ML-r²SCAN gives amorphous S85Mg9Al6 oxynitride with 9% N (remark: a learned potential made the glass) an estimated bandgap with tail states of 3.73 eV.
ML-r²SCAN gives Np<sub>2</sub>Th<sub>2</sub>S<sub>7</sub> in Fd-3m an electron effective mass of 1.17 m0.
ML-r²SCAN gives GaZnBa(11-20) surface in R3m a work function Φ of 2.82 eV.
ML-r²SCAN predicts that NiWSi in P-62m has a ρ(300 K) of 82 micro-ohm cm.
ML-r2SCAN+rVV10 predicts that Nb<sub>0.48</sub>Te<sub>0.22</sub>Se<sub>0.3</sub> glass (remark: a learned potential made the glass) has an E of 57 GPa.
ML-r²SCAN predicts that a dilute Cu solute in Cr in Im-3m has a solution energy referenced to the solute's elemental chemical potential of 0.90 eV.
ML-r²SCAN gives Fe<sub>0.66</sub>Nb<sub>0.08</sub>B<sub>0.26</sub> glass (remark: a learned potential made the glass; the modulus is about 15% above a fully relaxed glass's) an E of 188 GPa.
ML-r2SCAN+rVV10 predicts that Li3Ga3SnPd in P63/mmc has a shear elastic modulus of 35.2 GPa.
ML-r2SCAN+rVV10 gives ordered K<sub>0.4</sub>Rb<sub>0.6</sub>Sr<sub>2</sub>YTe<sub>4</sub> in Cmmm a formation energy from the elements of -1.81 eV per atom.
ML-r²SCAN gives Sr15V6As4H10O25 in Immm a bulk modulus K of 94 GPa.
ML-r²SCAN gives Sb<sub>3</sub>Zn(2 2 1) surface in Pm-3n a surface energy γ of 0.29 J m⁻².
ML-HSE06+SOC gives the junction between AlAs<sub>1−x</sub>Sb<sub>x</sub> (x = 0.5) and ZnS<sub>0.25</sub>Se<sub>0.5625</sub>Te<sub>0.1875</sub> on a (110) Ge substrate (remark: this method failed a lab check) a conduction-band offset (second layer minus the first layer) of 0.13 eV.